Machine-learning estimates, not calculations

polar orthorhombic HfO2, complex of a vacant O site and Se on the O sublattice at nearest-neighbour separation; ML-estimated HSE06 (remark: shallow levels aren't counted); E_C − ε(-2/-3): 0.27 eV
4H-SiC, complex of Ti on the Si site and a C_i interstitial; estimated HSE06 (remark: shallow levels aren't counted); distance of the +1/0 level below the conduction band: 1.78 eV
diamond-cubic Ge in Fd-3m, interstitial F next to interstitial vanadium (V, which isn't a vacancy); ML-HSE (remark: shallow levels aren't counted); (+/0) donor level below the conduction band: 0.3 eV
wurtzite AlN, one Na atom in an interstitial position adjacent to the N vacancy; estimated HSE06 (remark: shallow levels aren't counted); energy of the 0/-1 transition below the conduction band bottom: 0.93 eV
β-Si3N4, Li_Si-Sn_Si complex; surrogate HSE06 (remark: shallow levels aren't counted); distance of the -1/-2 level below the conduction band: 3.64 eV